Calculated results with some random noise added

HfO2 in Pca21, Sc on Hf's site next to Zr on Hf's site | approximate HSE06 | (0/+) donor level above the valence band 0.65 eV